Estimated by a model fitted to DFT

zinc-blende GaAs (F-43m), Hf on Ga's site next to W on Ga's site
functional: ML-predicted HSE
remark: shallow levels aren't counted
transition level above valence band (+2/+1): 0.75 eV

hafnia (Pca2_1, #29), H_i–Se_O pair
functional: surrogate HSE
binding energy (positive if they attract) (Fermi level at mid-gap): 0.26 eV